Surrogate-model predictions

Q: What does surrogate r²SCAN+rVV10 give for orthorhombic BaB2Se6(001) with a cubic GaAs(100) overlayer?
A: The work of separation is 0.3 J/m².